Learned estimates of DFT results for known or invented materials (not simulated directly):

According to ML-GGA-PBEsol, a (0001)-oriented surface of Y₃Be₂B₄ (P3̄m1) has a work function of 3.64 eV.